## La3Ta2N5S2(110) surface (I4/mmm), from the bulk band edges
ML-hybrid DFT (HSE06) results
VBM depth below vacuum: 5.36 eV